crystal  symmetry  method  vibrational free energy at 298 K [meV atom⁻¹]
Ba2CuSeO6  P-1, triclinic  ML-r2SCAN meta-GGA  22
Cs2AgSb  Cmcm  ML-r²SCAN+rVV10  -94